- Al-Si-O-N glass (cation ratio Al:Si = 66:34, N/(N+O) = 0.31): ML-HSE06 hybrid DFT (remark: a learned potential made the glass) predicted gap with tail states 4.27 eV
- amorphous Al48As43La9 oxide: ML-r2SCAN meta-GGA (remark: a learned potential made the glass) predicted gap with tail states 3.71 eV
- Al0.6Ti0.22La0.12Si0.06Ox glass: ML-r2SCAN meta-GGA (remark: a learned potential made the glass) predicted gap with tail states 3.33 eV
- amorphous Sb54La46 oxide: ML-r2SCAN meta-GGA (remark: a learned potential made the glass) predicted gap with tail states 3.17 eV
- Si–As–Se glass (6 at.% Si, 17 at.% As and 77 at.% Se): ML-r2SCAN+D3 (remark: a learned potential made the glass) predicted gap without tail states 1.70 eV
- amorphous Al42As30Y28 oxide: ML-r2SCAN meta-GGA (remark: a learned potential made the glass) predicted gap with tail states 3.93 eV
- Sb–Te–Se glass (14 at.% Sb, 72 at.% Te and 14 at.% Se): ML-HSE06 hybrid DFT (remark: a learned potential made the glass) predicted gap without tail states 1.15 eV
- amorphous Al45Ta42Se13 oxide: ML-r2SCAN meta-GGA (remark: a learned potential made the glass) predicted gap with tail states 3.58 eV